Estimated by a model fitted to DFT

Compound	Functional	Remark	Ideal work of separation [J/m²]
P-3m1 SrZn2P2(0001) on Pm-3m BaSnO3(100)	estimated r2SCAN+rVV10	-	1
BiO2(100) covered by LaCuO3(01-12)	estimated r2SCAN+rVV10	this method failed a lab check: work of separation	0.94
ZrH2(101) covered by Ni(110)	estimated r2SCAN+rVV10	-	3.29
Co2AlSi2(0001) covered by Tm(0001)	estimated r2SCAN+rVV10	-	3.96
Rh(001) on Ni2Si(101) (Co2Si structure)	estimated r2SCAN+rVV10	this method has passed no lab check, and failed one on pairs that react	4.63
ScAlO3(100) covered by TaO2(100)	estimated r2SCAN+rVV10	this method failed a lab check: work of separation	2.16
Ca2SnO4(010) covered by YPO4(110)	estimated r2SCAN+rVV10	-	0.96
I41/amd YSi2(103) on P42/mnm CoF2(100)	estimated r2SCAN+rVV10	this method failed a lab check: work of separation	1.1